Machine-learning estimates.

Mo₇₁Al₂₉ metallic glass | ML-r²SCAN (remark: a learned potential made the glass; the modulus is about 15% above a fully relaxed glass's) | E-modulus: 173 GPa
amorphous 34.5Al₂O₃–56.1SiO₂–9.4P₂O₅ (mol%) | ML-r2SCAN+rVV10 (remark: a learned potential made the glass) | formation energy: -2.97 eV/atom
InAlAs₂(001) with a LaNi₃ overlayer | ML-r²SCAN | interfacial energy: -1.00 J/m2
AlGaSb₂(110) with a ZrRu₂ overlayer | ML-r²SCAN | interfacial energy: 0.41 J/m2
HfMnRh₆ (space group P4/mmm) | ML-r²SCAN | formation energy: -0.49 eV/atom
Rh2O2(CN2) (space group P-3m1) | ML-HSE | predicted band gap: 2.39 eV
cubic ZrW₂O₈ (space group P2₁3), N(O) | ML-HSE (remark: further charges may be stable) | (−1/0) acceptor level above the valence band: 2.06 eV
Sc2Si2O7 (space group P-1) | ML-r²SCAN | direction-averaged coefficient of linear thermal expansion (CLTE) at 300 K: 5.4 ppm/K
Ti₃RhC (space group Cmcm) | ML-GGA-PBEsol | modulus of rigidity: 72 GPa
Sc6Ge (space group Cm) | ML-r²SCAN | plasma frequency: 1.35 eV
amorphous 86La₂O₃–14Li₂O (mol%) | ML-r2SCAN with HSE06's shift (remark: a learned potential made the glass; this method failed a lab check) | predicted Tauc gap: 4.81 eV
VIr on β-Ga2O3(100) | ML-r2SCAN with HSE06 band edges (remark: this method failed a lab check) | Ec − EF at the interface: 0.41 eV
Zn0.4375Cd0.5625Se/In0.1875Al0.8125As0.75Sb0.25 on InP(001) | ML-HSE06 + spin-orbit coupling (remark: this method failed a lab check) | conduction-band edge of In₀.₁₈₇₅Al₀.₈₁₂₅As₀.₇₅Sb₀.₂₅ above that of Zn₀.₄₃₇₅Cd₀.₅₆₂₅Se: 0.82 eV
Cs₂SBr₆ (space group I4/m) | ML-HSEsol (remark: without LO-TO splitting) | highest-frequency Γ mode without LO–TO splitting: 287 cm⁻¹
(2 3 0)-oriented InSnGeSb surface (space group Pmn2₁) | ML-r2SCAN+rVV10 | surface energy per unit area: 0.67 J/m2
Fm-3m Li2S(110) on Fd-3m ZnGa2O4(110) | ML-r2SCAN+rVV10 with HSE06 band edges | valence-band edge of Li₂S above that of ZnGa₂O₄: 1.68 eV
(1 1 3)-oriented Cu₃Mo surface (space group P4/mmm) | ML-r²SCAN | work function Φ: 4.49 eV
amorphous 61.1SiO₂–22.9Al₂O₃–16B₂O₃ (mol%) | ML-r2SCAN+rVV10 (remark: a learned potential made the glass) | formation energy: -2.91 eV/atom
F-43m YPtSb(110) on Pnma LaGaO3(110) | ML-r2SCAN+rVV10 with HSE06 band edges | valence-band edge of YPtSb above that of LaGaO₃: 3.92 eV
NdPtCl (space group P-3m1), temperature: 300 | ML-r2SCAN+rVV10 | lattice contribution to the thermal conductivity at 300 K (directional average, single isotope per element, r2SCAN + BTE): 1.89 W/(m·K)
Mo3Ge on AlN(000-1) | ML-r²SCAN | interfacial energy: 2.55 J/m2
amorphous Al16Te14Ge70 | ML-r2SCAN+D3 (remark: a learned potential made the glass) | formation energy: -0.21 eV/atom
(1 0 0)-oriented Sr₄Zr₃Sb₈ surface (space group I-42m) | ML-r²SCAN | surface energy per unit area: 0.60 J/m2
ZnWSiN4 (space group Pna21), (111) surface | ML-LDA | E_vac − E_VBM: 5.66 eV
NaLa₆FeI₁₂ (space group R-3) | ML-HSE | predicted band gap: 0.80 eV
Ba2In2O5 (space group Ima2), N on O's site | ML-r2SCAN with HSE06 band edges (remark: further charges may be stable) | (−1/0) acceptor level above the valence band: 1.22 eV
K₂Th₂SnTe₆ (space group C2/m) | ML-r2SCAN+rVV10 | predicted band gap: 1.81 eV
AgGaTe₂ (space group I-42d), Vac(Ga)[0], Ga-rich conditions | ML-r²SCAN | formation energy: 2.35 eV
amorphous W75Si25 oxide | ML-r2SCAN+rVV10 (remark: a learned potential made the glass) | formation energy: -2.36 eV/atom
La₃V₆Sn₆Mo₂Ru₆ (space group Imm2) | ML-r²SCAN | predicted band gap: 0.00 eV
BN (space group F-43m), Cu on B's site | an ML model of the study of a defect (r2SCAN, against HSE06's band edges) (remark: further charges may be stable) | defect formation energy at mid-gap under the most favorable growth conditions: 6.66 eV
amorphous Ta56Sb31Hf13 oxide | ML-HSE (remark: a learned potential made the glass) | predicted bandgap with tail states: 4.48 eV